Machine-learning estimates, not calculations

compound, functional, remark, work of interfacial separation [J/m2]
Pd3B(010) [Pnma]/ZnO(10-10) [P63mc], surrogate r²SCAN+rVV10, this method failed a lab check: work of separation, 1.52
NbN(10-11) [P-6m2]/Li2Te(111) [Fm-3m], surrogate r²SCAN+rVV10, this method failed a lab check: work of separation, 1.56
PtTe(0001) [R-3m]/InF3(0001) [R-3c], surrogate r²SCAN+rVV10, this method failed a lab check: work of separation, 0.16
TlSbTe2(10-14) [R-3m]/La4O4Se3(110) [Amm2], surrogate r²SCAN+rVV10, -, 0.8
Pbam Y4C5(100) on P63/mmc NiAs(10-11), surrogate r²SCAN+rVV10, -, 2.2
P4/mmm MnPt(101) on Cmcm Hf3AlN(001), surrogate r²SCAN+rVV10, -, 3.52
Pt(111) [Fm-3m]/NdTe(100) [Fm-3m], surrogate r²SCAN+rVV10, -, 2.8
TiSb2(101) [I4/mcm]/TiSi(001) [Pnma], surrogate r²SCAN+rVV10, -, 1.89
YSi(010) [Cmcm]/Al(100) [Fm-3m], surrogate r²SCAN+rVV10, -, 1.82
I41/a CaMoO4(101) on R-3m CaUO4(01-12), surrogate r²SCAN+rVV10, -, 0.7
MgF2(110) [P42/mnm]/AgAlTe2(101) [I-42d], surrogate r²SCAN+rVV10, -, 0.61
Ni3Se2(10-11) [R32]/SrHfO3(010) [Pnma], surrogate r²SCAN+rVV10, this method failed a lab check: work of separation, 0.97